# ML estimates for known or invented materials

Compound & Theory & Barrier height Φ$_{Bn}$ [eV] \\
\hline
Ni(001) on PbWO4(001) (scheelite structure) & ML-r2SCAN+rVV10 with HSE06 band edges & 1.6 \\
film of lanthanum(111) on lead tungstate (101) & ML-r2SCAN+rVV10 with HSE06 band edges & 1.0 \\
film of platinum(111) on lead fluoride (111) & ML-r2SCAN+rVV10 with HSE06 band edges & 3.3 \\
film of Pt$_3$Sn(111) on magnesium gallate (001) & ML-r2SCAN+rVV10 with HSE06 band edges & 2.0 \\